Provenance: each value below was estimated by a machine-learned model emulating the named method, and none was calculated or measured. Some random noise has been added.

Applied to a vanadium-for-Ge substitution adjacent to Ag in an interstitial position in zinc-blende Si₀.₅Ge₀.₅ (ordered alloy), ML-predicted hybrid DFT (HSE06) gives the binding energy (positive if they attract) (between neutral defects) as 2.3 eV.
Next is a monovacancy with three Se substituted in its first shell in diamond cubic Si with ruthenium at an interstitial site attached (remark: all defects neutral), where ML-predicted hybrid DFT (HSE06) puts the binding energy of the added interstitial at about 1.39 eV.
For a defect pair of an Al substitutional on Si and an interstitial Na atom (Al_Si–Na_i) in zincblende SiGe (compositionally ordered alloy), we find the ML-predicted hybrid DFT (HSE06) binding energy of the complex (positive means attraction) for neutral pair from neutral constituents to be 1.4 eV.
The value we adopt for the ML-predicted hybrid DFT (HSE06) association energy (neutral pair from neutral constituents, energy cost of separating the pair) of Zn_Si-Pd_Si in diamond cubic Si is 1.4 eV.
The table lists the ML-predicted hybrid DFT (HSE06) E_b (neutral defects, energy released on pairing) for F in an interstitial position adjacent to Na in an interstitial position in elemental silicon as 0.96 eV.
With the ML-predicted hybrid DFT (HSE06) functional, the binding energy of the complex (neutral pair from neutral constituents, positive if bound) for Au on Si's site next to Ga on Si's site in zinc-blende SiGe (F-43m, an ordered alloy) works out to 0.5 eV.
